These calculated values have been blurred a little, so none is exact

{"formula": "h-BN", "sg": "P63/mmc", "case": "O on N's site next to Si on B's site", "xc": "approximate HSE06", "pair binding energy (positive means attraction) for O_{N}^{•} + Si_{B}^{•} -> (O_{N}–Si_{B})^{••} [eV]": -0.34}
{"formula": "HfO2", "sg": "Pca21", "case": "Mg on Hf's site next to Sc on Hf's site", "xc": "approximate HSE06", "remark": "the host may rearrange around Mg_Hf(0)", "pair binding energy (positive means attraction) for neutral defects [eV]": 1.58}
{"formula": "hexagonal WS2", "sg": "P6_3/mmc, #194", "case": "interstitial hydrogen (H_{i}) diffusion, bulk 2H, q=+1", "xc": "approximate HSE06", "migration barrier within the (0 0 1) plane [eV]": 0.38}
{"formula": "4H-SiC", "sg": "P63mc", "case": "C on Si's site next to O on C's site", "xc": "approximate HSE06", "pair binding energy (positive means attraction) for C_{Si}^{×} + O_{C}^{×} -> (C_{Si}–O_{C})^{×} [eV]": 2.01}
{"formula": "cubic Nb", "sg": "Im-3m, #229", "case": "tungsten–vacancy pair moving on the niobium sublattice, bcc", "xc": "approximate r²SCAN", "migration barrier for 3D percolation [eV]": 1.3}
{"formula": "Y2O3", "sg": "Ia-3", "case": "P migration by the interstitial mechanism, bixbyite, charge -1", "xc": "approximate HSE06", "migration barrier for 3D percolation [eV]": 1.12}
{"formula": "cubic Sc2O3", "sg": "Ia-3", "case": "Mg on Sc's site next to Zr on Sc's site", "xc": "approximate HSE06", "pair binding energy (positive means attraction) for Mg_{Sc}′ + Zr_{Sc}^{•} -> (Mg_{Sc}–Zr_{Sc})^{×} [eV]": 0.07}
{"formula": "α-Ge", "case": "complex of substitutional boron and substitutional bismuth", "xc": "approximate HSE06", "pair binding energy (positive means attraction) for B_{Ge}′ + Bi_{Ge}^{•} -> (B_{Ge}–Bi_{Ge})^{×} [eV]": 0.23}
{"formula": "monoclinic ZrO2", "case": "complex of a substitutional niobium impurity at the zirconium site and a fluorine interstitial defect", "xc": "approximate HSE06", "remark": "Nb_Zr–F_i can rearrange into a lower defect; F_i can rearrange into a lower defect", "pair binding energy (positive means attraction) for Nb_{Zr}^{×} + F_{i}′ -> (Nb_{Zr}–F_{i})′ [eV]": 0.37}
{"formula": "alpha-Al2O3", "case": "complex of a substitutional carbon impurity at the oxygen site and a substitutional lanthanum impurity at the aluminum site", "xc": "approximate HSE06", "remark": "C_O–La_Al(+4) may not be converged; the host may rearrange around C_O–La_Al(+2); the host may rearrange around C_O–La_Al(+4)", "transition level ε(4+/2+) measured down from the CBM [eV]": 6.21}
{"formula": "Cu", "sg": "Fm-3m", "case": "In migration by the vacancy mechanism, fcc, on Cu's site, paired with a vacancy of Cu", "xc": "approximate r²SCAN", "migration barrier for 3D percolation [eV]": 0.81}
{"formula": "cubic MgO", "sg": "Fm-3m, #225", "case": "interstitial beryllium (Be_{i}) diffusion, rock-salt, q=+2", "xc": "approximate HSE06", "migration barrier for 3D percolation [eV]": 2.01}
{"formula": "bixbyite In2O3", "case": "complex of a substitutional carbon impurity at the oxygen site and a substitutional magnesium impurity at the indium site", "xc": "approximate HSE06", "remark": "C_O–Mg_In(+5) may not be converged; C_O(+6) may not be converged; the host may rearrange around Mg_In(+1)", "pair binding energy (positive means attraction) for Fermi level at the host's own trapped hole's level [eV]": 2.51}
{"formula": "cubic BAs", "sg": "F-43m", "case": "vacancy of As next to interstitial H", "xc": "approximate HSE06", "remark": "v_As–H_i can rearrange into a lower defect; v_As(+1) can rearrange into a lower defect", "pair binding energy (positive means attraction) for Fermi level at the valence band maximum [eV]": 2.92}
{"formula": "ZnTe", "sg": "F-43m", "case": "Ti migration by the interstitial mechanism, zinc-blende, charge +1, unpaired electrons: 3", "xc": "approximate r²SCAN", "migration barrier for 3D percolation [eV]": 1.65}
{"formula": "BeO", "sg": "P63mc", "case": "Ta migration by the interstitial mechanism, wurtzite, charge +2, unpaired electrons: 1", "xc": "approximate HSE06", "migration barrier within the (0 0 1) plane [eV]": 1.54}
{"formula": "monoclinic InGaZnO4", "sg": "P2/m, #10", "case": "complex of a substitutional tungsten impurity at the indium site and a hydrogen interstitial defect, alloy in an ordered configuration", "xc": "approximate HSE06", "pair binding energy (positive means attraction) for W_{In}^{•} + H_{i}^{•} -> (W_{In}–H_{i})^{••} [eV]": -0.55}
{"formula": "α-quartz SiO2", "case": "complex of a substitutional hafnium impurity at the silicon site and a substitutional magnesium impurity at the silicon site", "xc": "approximate HSE06", "pair binding energy (positive means attraction) for Hf_{Si}^{×} + Mg_{Si}′′ -> (Hf_{Si}–Mg_{Si})′′ [eV]": 0.15}
{"formula": "cubic Ir", "sg": "Fm-3m, #225", "case": "interstitial hydrogen (H_{i}) diffusion, fcc", "xc": "approximate r²SCAN", "migration barrier for 3D percolation [eV]": 0.51}
{"formula": "β-Ga2O3", "case": "complex of a substitutional beryllium impurity at the gallium site and a substitutional lithium impurity at the gallium site", "xc": "approximate HSE06", "pair binding energy (positive means attraction) for Be_{Ga}′ + Li_{Ga}′ -> (Be_{Ga}–Li_{Ga})′′ [eV]": 0.4}
{"formula": "Si", "sg": "Fd-3m", "case": "Ag migration by the interstitial mechanism, diamond-cubic, charge +1", "xc": "approximate r²SCAN", "migration barrier for 3D percolation [eV]": 0.42}
{"formula": "wurtzite GaN", "case": "complex of a substitutional indium impurity at the gallium site and a nitrogen vacancy", "xc": "approximate HSE06", "transition level ε(2+/+) measured from the VBM [eV]": -0.16}
{"formula": "tetragonal GeO2", "sg": "P4_2/mnm, #136", "case": "interstitial manganese (Mn_{i}) diffusion, rutile, q=+1, unpaired electrons: 4", "xc": "approximate r²SCAN", "remark": "At the lowest form or the saddle a carrier is only weakly bound, and spreads over much of the supercell", "migration energy along [0 0 1] [eV]": 0.51}
{"formula": "monoclinic HfZrO4", "sg": "Pc, #7", "case": "complex of a substitutional aluminum impurity at the hafnium site and a substitutional silicon impurity at the hafnium site, alloy in an ordered configuration", "xc": "approximate HSE06", "remark": "the host may rearrange around Al_Hf–Si_Hf(+1); the host may rearrange around Al_Hf–Si_Hf(+2)", "transition level ε(2+/+) measured from the VBM [eV]": 0.78}